Estimated by a model fitted to DFT

crystal & symmetry & case & theory & result \\
\hline
monoclinic HfO₂ & - & sulfur-yttrium pair (S_O–Y_Hf) & ML-HSE06 & association energy for S_O⁸⁺ + Y_Hf¹⁻ -> (S_O–Y_Hf)⁷⁺ (isolated defects minus complex) 1.9 eV \\
wurtzite BeO & - & silicon-hydrogen pair (Si_Be–Hᵢ) & ML-predicted HSE06 & association energy for Si_Be²⁺ + Hᵢ¹⁻ -> (Si_Be–Hᵢ)¹⁺ (isolated defects minus complex) 2.91 eV \\
h-BN & - & lithium-sodium pair (Li_B–Na_B) & surrogate HSE06 & association energy for Li_B¹⁻ + Na_B¹⁻ -> (Li_B–Na_B)²⁻ (isolated defects minus complex) 1.57 eV \\
α-Al2O3 & R-3c & Si on O's site next to interstitial H & ML-predicted HSE06 & association energy for neutral defects (isolated defects minus complex) 4.04 eV \\